Estimates from a network trained on simulations:

## W₂(C₂O₄)(HPO₄)₂·2H₂O (P1̄)
ML-r²SCAN+U+rVV10 results
bulk modulus: 29.7 GPa

## La₃Mg₂O₉ (I23)
ML-r²SCAN results
shear modulus: 40.7 GPa

## chromium tantalate (P4₂/n)
ML-r²SCAN results
electronic permittivity: 4.84

## cubic BaSe(100)/tetragonal Ti₃Ge(110)
ML-r²SCAN+rVV10 results
remark: this method failed a lab check
work of separation: 1.10 J/m²

## TcTi/a-Al₂O₃
ML-r²SCAN results
remark: a learned potential made the glass; this method failed a lab check
effective work function: 3.95 eV

## amorphous Ga0.8Nd0.2O1.5 on GaN
ML-r²SCAN with hybrid band edges results
remark: a learned potential made the glass; this method failed a lab check; 4f levels left out
electron barrier: 0.71 eV

## Mg₄As₂ICl (R3̄m)
ML-HSE06 results
electronic permittivity: 5.99

## PrPaC2 (R-3m), (10-14) surface
ML-r²SCAN results
surface energy: 0.92 J/m²

## HfPtO4 (P-1), Hf and Pt on each other's sites, charge: 0
ML-r²SCAN results
energy to exchange two nearby atoms: 0.22 eV

## Ga₃Rh₂Hf₂ (Cmcm)
ML-r²SCAN results
bulk modulus: 161 GPa

## Ag (Fm-3m), dilute P solute
ML-r²SCAN results
heat of solution from its element: 0.77 eV

## Zn₈Cu₄Y (I4/mmm), Zn and Cu on each other's sites, charge: 0
ML-r²SCAN results
energy to exchange two nearby atoms: 0.11 eV

## amorphous SiO2/HfO2 with an oxide layer of 75% Dy and 25% Te
ML-r²SCAN results
remark: a learned potential made the glass; this method failed a lab check; the HfO2 is largely crystalline
threshold shift: -0.418 V

## MgAl2Se4 (R-3m), Fe on Mg's site
ML-r²SCAN+rVV10 with HSE06 band edges results
remark: further charges may be stable
transition level above valence band (+1/0): 0.79 eV

## cubic Si(110)/rhombohedral Bi₂GeTe₄(0001)
ML-r²SCAN+rVV10 results
remark: this method failed a lab check
work of separation: 0.74 J/m²

## Ba2Nb13CdPtRh3 (I-4)
ML-r²SCAN results
shear modulus: 42.0 GPa

## AlInSr₂O₅ (Ima2)
ML-r²SCAN results
bulk modulus: 119 GPa

## SnMg₂SiAs₄ (I4̄), substitutional vanadium impurity at the tin site
ML-r²SCAN+rVV10 with HSE06 band edges results
remark: further charges may be stable
transition level above valence band (0/-1): 0.81 eV

## Sr2Ca9Ga12Ru3 (P-1)
ML-r²SCAN results
formation energy: -0.46 eV per atom

## Hf7N3 (Pnma)
ML-PBEsol results
formation energy: -1.20 eV per atom

## barium vanadium sulfide (Cc), substitutional nitrogen impurity at the sulfur site
ML-HSE06 results
remark: further charges may be stable
transition level above valence band (0/-1): 0.90 eV

## Sr2PtGe (Cmcm)
ML-r²SCAN results
resistivity at 300 K: 69 μΩ cm

## Mo₂MnMgF₁₀ (Fdd2)
ML-HSE06 results
electronic permittivity: 2.29

## Mn₃Ag/a-HfO₂, with 2 O/nm² at the interface
ML-r²SCAN results
remark: a learned potential made the glass; this method failed a lab check
effective work function: 4.28 eV

## Cr₄NaTe₂Se₆ (C2/m)
ML-r²SCAN results
shear modulus: 17.0 GPa

## CuNiHf (Cmcm)
ML-r²SCAN results
plasma frequency: 4.65 eV

## Pd2CuCo (R-3m), (10-14) surface
ML-r²SCAN results
adsorption energy of OH by r2SCAN: -0.11 eV

## Cd₇ZnF₁₆ (Fddd)
an ML model of an optimally tuned hybrid results
estimated band gap: 7.37 eV

## Ga₃Ca₃N₅ (P1̄)
ML-r²SCAN results
remark: without LO-TO splitting
highest zone-center phonon frequency: 722 cm⁻¹

## Cu7Ga13 (P-3m1)
ML-r²SCAN results
plasma frequency: 6.32 eV

## Ag₃SSe₄ (I4̄2m), (001)-oriented surface
ML-RPBE results
adsorption energy of H by RPBE: -0.06 eV

## CoFe₅AlB₂ (P6₃/mmc)
ML-r²SCAN results
formation energy: -0.15 eV per atom